Machine-learning estimates for possibly hypothetical materials (not simulated directly).

[ML-r²SCAN and r²SCAN+rVV10] CsLuS2 (R-3m): static dielectric constant κ = 11.4
[ML-r²SCAN on a learned potential's paths] YAl3As4 (P-43m), Al migration by the vacancy mechanism, charge: 3, path: the easiest: E_mig = 1.13 eV
[ML-r²SCAN+rVV10 with HSE06 band edges] lead telluride (110)/barium sulfide (100) heterostructure: valence band offset (film relative to the substrate) = 1.33 eV
[ML-DFT (r2SCAN)] NaCuAlF6 (P-31c): ΔHf = -2.99 eV atom⁻¹
[ML-HSE06+SOC] MgS0.125Se0.0625Te0.8125/CdxMg1−xTe (x = 0.75) heterojunction (substrate: CdS0.125Te0.875(001)) (remark: this method failed a lab check): conduction band offset (second layer relative to the first layer) = -0.60 eV
[ML-r²SCAN+rVV10] amorphous Zr72Se18Ge10 oxide (remark: a learned potential made the glass): mass density (ρ) = 5.17 g/cc
[ML-DFT (r2SCAN)] NbRh3/germanium(110) stack: interfacial energy γ = 0.30 J m-2
[ML-optB86b-vdW] B2SbAl3 (P-3m1): predicted E_gap = 0.00 eV
[ML-DFT (r2SCAN)] Zr solute in Al at 600 K: grain boundary segregation free energy = -0.44 eV
[ML-r²SCAN+rVV10] Li(110) on TiAl-ended Ti3AlN(001) (antiperovskite structure) (remark: this method failed a lab check): ideal work of separation (W_sep) = 1.67 J m-2
[ML-DFT (r2SCAN)] Li6CuGa2 (R-3m), (0001) surface: E_surf = 0.61 J m-2
[ML-r²SCAN+U and HSE06] YMnTeO6 (C2/c): ε∞ = 3.94
[ML-r²SCAN+rVV10 with HSE06 band edges] hexagonal molybdenum disulfide (0001)/Cu2CdGeTe4(001) heterostructure: valence band offset (film relative to the substrate) = -0.84 eV
[ML-r²SCAN+rVV10 with HSE06 band edges] thorium silicate (100) contacted by neodymium monoselenide (100) (remark: this method failed a lab check; 4f levels left out): Ec − EF at the interface = 1.43 eV
[ML-r²SCAN with HSE06's shift] amorphous Te61Sr30Ge9 oxide (remark: a learned potential made the glass; this method failed a lab check): predicted Tauc gap energy ET = 3.83 eV
[ML-DFT (r2SCAN)] Zr2Si2SbTe (P4mm), (001) slab: work function = 4.94 eV
[ML-r²SCAN+rVV10 with HSE06 band edges] R-3m Ba3As2O8(0001) on F-43m AlP(110): valence band offset (film relative to the substrate) = 0.25 eV
[ML-DFT (r2SCAN)] face-centered cubic Au, dilute Hf impurity: dissolution energy from the elemental solute = -1.80 eV
[ML-r²SCAN with HSE06's shift] amorphous Al59Y19Ta12Ni10 oxide (remark: a learned potential made the glass; this method failed a lab check): predicted Tauc gap energy ET = 5.00 eV
[ML-DFT (r2SCAN)] amorphous Si87B6C7 (remark: a learned potential made the glass): mass density (ρ) = 3.74 g/cc
[ML-r²SCAN+rVV10 with HSE06 band edges] K(110) on Ga2O3(010) (β-gallia structure): Ec − EF at the interface = 0.51 eV
[ML-r²SCAN+rVV10] amorphous Zr70Ga16W14 oxide (remark: a learned potential made the glass): elastic modulus (E) = 113 GPa
[ML-DFT (r2SCAN)] Sc3Zr2N (P63/mmc): electron-phonon resistivity at 300 K = 104 uOhm cm
[ML-DFT (r2SCAN)] CoCr3 (Fm-3m), (110) slab: work function = 4.68 eV